Crystal & Space group & Case & Theory & Remark & Result \\
\hline
RbMgInI$_{4}$Br$_{2}$ & No. 163 & - & ML-r²SCAN+rVV10 & - & hole mass 2.53 m_e \\
ZnCdS (18.75% Zn)/GaAsP (6.25% P) heterojunction on GaAs(110) & - & - & ML-HSE06+SOC & this method failed a lab check & electron barrier from the first layer into the second 0.47 eV \\
MgNi$_{21}$Ge$_{6}$Te$_{12}$Au$_{5}$ & No. 156 & - & ML-r2SCAN & - & formation energy -0.20 eV/atom \\
Sr$_{3}$WTe$_{5}$ & No. 47 & (010) surface & ML-r2SCAN & - & work function 3.92 eV \\
YPd$_{3}$ on an AlGaSb$_{2}$(110) substrate & - & - & ML-r²SCAN with HSE06 band edges & this method failed a lab check & electron barrier 0.47 eV \\
amorphous S$_{0.65}$Se$_{0.2}$Ge$_{0.08}$Te$_{0.07}$ & - & - & ML-r2SCAN & a learned potential made the glass & static dielectric constant 6.76 \\
film of Be$_{3}$Bi on amorphous Al$_{2}$O$_{3}$ & - & - & ML-r2SCAN & a learned potential made the glass & unrelaxed work of separation 1.49 J/m² \\
La$_{3}$BiSn$_{4}$O$_{14}$ & No. 166 & (0001) surface, from the bulk band edges & ML-r2SCAN & - & ionization energy 5.62 eV \\